Output of a DFT surrogate.

ML-r²SCAN+rVV10 gives a dilute substitutional N atom (N_{C}) in carbon (C) in No. 194 a dissolution energy from the elemental solute of 1.02 eV.
ML-r²SCAN with HSE06 band edges predicts that ZrNi2Si2 on Cd2SeTe(001) (remark: this method failed a lab check) has a φ_Bn of 0.09 eV.
ML-r²SCAN predicts that TbInF4 in Pmc21 (remark: without LO-TO splitting) has a highest phonon wavenumber at q = 0 (without LO–TO splitting) of 449 1/cm.
ML-r²SCAN gives zinc fluoride (ZnF2) in No. 205 a m_h of 3.3 m₀.
ML-r²SCAN predicts that Ni2BaLiGe2 in No. 164 has a ħω_p (r²SCAN) of 4.46 eV.
ML-r²SCAN with HSE06 band edges predicts that MoB in contact with H-terminated diamond(110) (remark: this method failed a lab check) has a φ_Bn of 4.91 eV.
ML-HSE06 gives a B-on-Si substitution (B_{Si}) in osmium sesquisilicide (Os2Si3) in No. 60 (remark: further charges may be stable) an ε(+/0) − E_v of 0.15 eV.
ML-r²SCAN predicts that a neutral Ag vacancy in Hf2MgAg6 in P6/mmm (Ag-rich) has a formation energy E_f of 0.97 eV.
ML-r²SCAN+rVV10 with HSE06 band edges gives Nb(110) on LaOBr(001) (matlockite structure) a φ_Bn of 1.13 eV.
ML-r²SCAN gives Co3GaMn3Ti3Si2 in No. 7 a bare plasma frequency ω_pl of 1.65 eV.
ML-HSE06 gives a Ti-on-Mg antisite (Ti_{Mg}) in TiMg3SrN4 in No. 88 (remark: further charges may be stable) an acceptor ionization energy (0/−) of 3.43 eV.
ML-r²SCAN predicts that the (10-10) surface of Tc2AlB2AsC2 in No. 194 has a workfunction of 4.50 eV.
ML-r²SCAN gives CoIn7 in No. 229 a predicted band-gap energy of 0.00 eV.
ML-HSE06 with spin–orbit coupling gives InxGa1−xSb (x = 0.3125)/In0.1875Al0.75Ga0.0625As0.8125Sb0.1875, coherently strained to (001)-oriented GaAs (remark: this method failed a lab check) an E_c(second layer) - E_c(first layer) of 0.19 eV.
ML-r²SCAN gives a neutral N-site vacancy (V_{N}) in RuLaAsN in No. 129 (N-rich) a formation energy E_f of 1.95 eV.
ML-r²SCANh predicts that Ba2V2Mo2As2O11 in C2 has an optical dielectric constant of 4.28.
ML-r²SCAN predicts that Si as a dilute alloying solute in platinum (Pt) in No. 225 has a dissolution energy from the elemental solute of -1.40 eV.
ML-r²SCAN with HSE06's shift predicts that amorphous Al60Mg40 oxide (remark: a learned potential made the glass; this method failed a lab check) has a predicted Tauc bandgap E_g of 4.96 eV.
ML-RPBE gives the (112) surface of Sc4CS3 in No. 139 an E_ad of H using RPBE of -0.32 eV.
ML-r²SCAN gives AuCo2O4 in No. 146 a bare plasma frequency ω_pl of 1.53 eV.
ML-r²SCAN predicts that Rh2P on Ge(001) has a specific interface energy γ_i of 0.81 J/m2.
ML-r²SCAN+rVV10 predicts that the F-43m SiGe(110)/P63mc ZnO(0001)A interface (remark: this method failed a lab check) has an interface separation energy of 2.30 J/m2.
ML-r²SCAN+rVV10 with HSE06 band edges gives Ag(001) in contact with monazite-structured LaPO4(001) a φ_Bn of 3.07 eV.
ML-r²SCAN gives lithium magnesium germanate (Li2MgGeO4) in No. 7 a r2SCAN-calculated ε_inf of 2.80.